Predictions of a model fitted to DFT

With ML-r²SCAN, we obtain for Y5CdPt3O8 in Pm-3n, no. 223 an energy of formation of -2.7 eV per atom.
Calculations on Bi33B8C39N20 glass (at.%, 2.743 g/cc) with ML-r²SCAN+rVV10 (remark: a learned potential made the glass) yield a formation energy of 0.1 eV/atom.
Calculations on a β-Al0.75In0.5Ga0.75O3/β-Al0.25In0.25Ga1.5O3 heterostructure on β-Ga2O3(010) with an ML model of a dielectric-dependent hybrid + spin-orbit coupling (remark: this method failed a lab check) yield a hole barrier from the first layer into the second of 0.0 eV.
With ML-r²SCAN, we obtain for MgTi5Zn6 in Immm a predicted band gap of 0.0 eV.